Estimates from a network trained on simulations for known or invented materials.

Ba₅Sr₅S₈O₂ (Cm, No. 8), (10-1) surface plane, from the bulk band edges
functional: ML-r2SCAN meta-GGA
ionization energy: 4.40 eV